* orthorhombic Mg<sub>2</sub>Ni<sub>3</sub>Ge<sub>2</sub> (magnesium nickel germanide) (Pmma): ML-r2SCAN ρλ product along the best axis 11.3 ×10⁻¹⁶ Ω m²